At the ML-r²SCAN level, ordered Cs₂Ga₀.₅Al₀.₅SbSe in C2, monoclinic (temperature: 300) shows a mean lattice thermal conductivity with one isotope of each element at 300 K by the Boltzmann equation in r2SCAN of 0.51 W/(m K).

At the ML-r²SCAN level, Cr₄AlAgS₈ in F4̄3m, cubic (at 300 kelvin) shows an isotopically pure lattice thermal conductivity of 8.7 W/(m K).

At the ML-r²SCAN level, ZnAlSr₃P₅ in Cc, monoclinic (at 300 kelvin) shows an isotopically pure lattice thermal conductivity of 2.68 W/(m K).

According to ML-r2SCAN+rVV10, MgSiO₃ (magnesium metasilicate) in C2/c, monoclinic has a mean lattice thermal conductivity with one isotope of each element at 300 K by the Boltzmann equation in r2SCAN of 11.2 W/(m K).

According to ML-r2SCAN+rVV10, Te11S in P2 (temperature: 300) has a mean lattice thermal conductivity with one isotope of each element at 300 K by the Boltzmann equation in r2SCAN of 1.05 W/(m K).

At the ML-r²SCAN level, SrSiTeO₆ in P312, trigonal (at 300 kelvin) shows an isotopically pure lattice thermal conductivity of 11.2 W/(m K).

According to ML-r²SCAN, SrGeTe2 in Pmc21 has a mean lattice thermal conductivity with one isotope of each element at 300 K by the Boltzmann equation in r2SCAN of 1.38 W/(m K).

According to ML-r²SCAN, Pd₃SnO₈ in P23, cubic (temperature: 300) has a mean lattice thermal conductivity with one isotope of each element at 300 K by the Boltzmann equation in r2SCAN of 19.4 W/(m K).

According to ML-r2SCAN+rVV10, HfOSe in P4/nmm (temperature: 300) has a mean lattice thermal conductivity with one isotope of each element at 300 K by the Boltzmann equation in r2SCAN of 12.7 W/(m K).

According to ML-r2SCAN+rVV10, Ga₅Be₆HSe₁₄ in R3, rhombohedral has a mean lattice thermal conductivity with one isotope of each element at 300 K by the Boltzmann equation in r2SCAN of 8.6 W/(m K).

At the ML-r2SCAN+rVV10 level, Bi₃CdFrSe₆ in Cm, monoclinic (at 300 kelvin) shows an isotopically pure lattice thermal conductivity of 0.61 W/(m K).

According to ML-r2SCAN+rVV10, Ga₂InP₃ in Cc, monoclinic (at 300 kelvin) has an isotopically pure lattice thermal conductivity of 42 W/(m K).

At the ML-r²SCAN level, InTaO4 in Pnc2 shows a mean lattice thermal conductivity with one isotope of each element at 300 K by the Boltzmann equation in r2SCAN of 11.0 W/(m K).

At the ML-r²SCAN level, ZnF₂ (zinc difluoride) in I4̄2d, tetragonal (temperature: 300) shows a mean lattice thermal conductivity with one isotope of each element at 300 K by the Boltzmann equation in r2SCAN of 2.44 W/(m K).

According to ML-r2SCAN+rVV10, ordered ZnS₀.₇₅Se₀.₂₅ in R3̄m, rhombohedral (at 300 kelvin) has an isotopically pure lattice thermal conductivity of 4.6 W/(m K).

At the ML-r2SCAN+U+rVV10 level, MnKRbCl₄ in Pmm2, orthorhombic (at 300 kelvin) shows an isotopically pure lattice thermal conductivity of 0.53 W/(m K).